Estimated by a model fitted to DFT

According to ML-estimated HSE06, a complex of B on the Si site and a N_i interstitial in 4H-SiC (remark: shallow levels aren't counted) has a position of the -1/-2 level above the VBM of 2.83 eV.
At the ML-r2SCAN level, Bi on C moving with a neighbouring V_C carrying total charge 0 in C (diamond-cubic) shows a hopping barrier for long-range diffusion of 10.21 eV.
At the ML-r2SCAN level, Ca migration by the interstitial mechanism in AlAs (F-43m) (zinc-blende, charge +2) shows an energy barrier for diffusion (excluding formation) of 1.56 eV.
At the estimated HSE06 level, the Cu-on-Ga substitution and the Ga vacancy side by side in zinc-blende GaSb (remark: shallow levels aren't counted) shows a thermodynamic -1/-2 level above the valence band of 0.35 eV.
According to ML-estimated HSE06, a complex of Cu occupying one Mg site and the B_Mg substitutional defect at nearest-neighbour separation in rock-salt MgO (remark: shallow levels aren't counted) has an energy of the +2/+1 transition above the valence band top of 0.88 eV.
According to ML-estimated r2SCAN, I migration by the vacancy mechanism in Ti (P63/mmc) (hcp, on Ti's site, paired with a vacancy of Ti) has a migration barrier of 0.86 eV.
According to ML-estimated HSE06, iron in place of one germanium atom next to substitutional indium on the germanium sublattice in quartz-type GeO2 (remark: shallow levels aren't counted) has a -1/-2 thermodynamic level below the CBM of 1.41 eV.
According to surrogate HSE06, interstitial Li and Fe occupying one Si site side by side in sinoite (Si2N2O) (remark: shallow levels aren't counted) has a position of the 0/-1 level above the VBM of 3.43 eV.
According to ML-estimated HSE06, I occupying one O site directly beside one Sr atom in place of a host Ga atom in β-Ga2O3 (remark: shallow levels aren't counted) has a ε(+3/+2) referenced to the valence band edge of 0.64 eV.
At the ML-HSE06 level, a complex of the Ti-on-Sr substitution and substitutional Br on the O site at nearest-neighbour separation in tetragonal SrTiO3 (I4/mcm) (remark: shallow levels aren't counted) shows a CBM-referenced depth of ε(+5/+3) of 2.93 eV.
At the ML-estimated HSE06 level, interstitial Be in the first coordination shell of substitutional Ca on the Al site in w-AlN (remark: shallow levels aren't counted) shows a +1/-1 ionization level above the VBM of 4.56 eV.
At the surrogate HSE06 level, a complex of a single K atom replacing In and Te substituting for O at nearest-neighbour separation in bixbyite In2O3 (Ia-3) (remark: shallow levels aren't counted) shows a location of ε(+2/0) above the valence band edge of 1.68 eV.